ML-r²SCAN gives CaMgSn<sub>6</sub> (P4/mmm) an absorptive part of the interband relative permittivity at 0.5 eV of 192.
ML-r²SCAN predicts that Ca<sub>24</sub>Al<sub>16</sub>Zn<sub>7</sub>Ni (P2/c) has an absorptive part of the interband relative permittivity at 0.5 eV of 61.
ML-r²SCAN gives Pd<sub>7</sub>GaP<sub>2</sub>Bi<sub>2</sub> (I4/mmm) an absorptive part of the interband relative permittivity at 0.5 eV of 47.
ML-r²SCAN gives La<sub>2</sub>Rh<sub>4</sub>ZnSi<sub>3</sub> (P-4m2) an absorptive part of the interband relative permittivity at 0.5 eV of 68.